Values estimated by a neural network for possibly hypothetical materials (not simulated directly):

Calculations on single-layer ZrS<sub>2</sub> in contact with Ta(110) with ML-r²SCAN+rVV10 with HSE06 band edges (remark: this method failed a lab check) yield a φ<sub>Bn</sub> of 0.66 eV.
Calculations on a dilute Cu solute in Sb [I41/amd] with ML-r2SCAN yield a heat of solution ΔH<sub>sol</sub> from the pure element of 0.58 eV.
Calculations on the FeGe/Ge(100) interface with ML-r2SCAN yield an interfacial energy per unit area (γ<sub>int</sub>) of 1.50 J m-2.
With ML-r²SCAN+rVV10, we obtain for a neutral aluminum monovacancy in monoclinic Al<sub>4</sub>P<sub>6</sub>Se<sub>18</sub> [C2, No. 5] (Al-rich regime) a formation energy E<sub>f</sub> of 4.58 eV.
With ML-r²SCAN+rVV10, we obtain for RuAl(110) on SiO2(001) (α-cristobalite structure) (remark: this method failed a lab check) a work of separation of 2.06 J m-2.
Calculations on a (221)-oriented surface of cubic IrCd [Pm-3m, No. 221] with ML-r²SCAN+rVV10 yield an electron work function of 4.55 eV.
With ML-r²SCAN+rVV10 with HSE06 band edges, we obtain for a MgBr<sub>2</sub>(0001)/Si(110) stack, coincidence cell 4 a valence band discontinuity ΔE<sub>v</sub> (positive if higher in MgBr<sub>2</sub>) of -2.68 eV.
Calculations on rhombohedral SnRh<sub>4</sub>Mg<sub>2</sub>Y [R-3m, No. 166] with ML-OFR2 yield a predicted E<sub>gap</sub> of 0.00 eV.